a film of cubic SrHg(100) on orthorhombic YGe(111) was studied in ML-r2SCAN+rVV10 (remark: this method failed a lab check), where its ideal work of separation (W$_{sep}$) equals 1.48 J m-2.